formula  symmetry  theory  bulk modulus [GPa]
SrTi2O4 (strontium titanium oxide)  Pmmn  ML-r2SCAN+U  118
C7H6S5  P-1  ML-r2SCAN+rVV10  11.9
Y2Ta6Cu  Fm-3m  ML-r2SCAN  127
In3SbSe2  C2/c  ML-PBEsol  57
LaMn4CoGe2Sb  P4/mmm  ML-r2SCAN  77
Ba2LaTaZn5Au  P1  ML-r2SCAN  47.4
In4MnSn  Immm  ML-r2SCAN  45.0
NaY2CuSe4 (sodium yttrium copper selenide)  Pmn21  ML-r2SCAN  52